Estimates for ideal, clean interfaces

With ML-predicted r2SCAN+rVV10, we obtain for trigonal GST(0001) deposited on tetragonal tin dioxide (110) a work of separation per unit area of 0.42 J m-2.

With ML-predicted r2SCAN+rVV10, we obtain for tetragonal Ti₄O₅(101) deposited on trigonal silver subfluoride (011̄1) a work of separation per unit area of 3.48 J m-2.

With ML-predicted r2SCAN+rVV10, we obtain for oP₁₀-CrB₄(101) deposited on titanium disilicide (010) (Cmcm) a work of separation per unit area of 3.33 J m-2.

With ML-predicted r2SCAN+rVV10, we obtain for Fm-3m Al(110) on P63/mmc Tc(0001) a work of separation per unit area of 3.51 J m-2.

With ML-predicted r2SCAN+rVV10, we obtain for body-centered cubic lithium(110) deposited on tetragonal copper gallium sulfide (110) (remark: this method failed a lab check: work of separation) a work of separation per unit area of 1.62 J m-2.

Calculations on Fm-3m Ag(110) on Im-3m Nb(100) with ML-predicted r2SCAN+rVV10 yield a work of separation per unit area of 3.09 J m-2.

Calculations on cubic zinc telluride (110) deposited on monoclinic zirconium triselenide (001) with ML-predicted r2SCAN+rVV10 yield a work of separation per unit area of 0.2 J m-2.

With ML-predicted r2SCAN+rVV10, we obtain for orthorhombic AlInN₂(010) [wurtzite (10-10)] deposited on orthorhombic Rb₂P₃(111) a work of separation per unit area of 0.74 J m-2.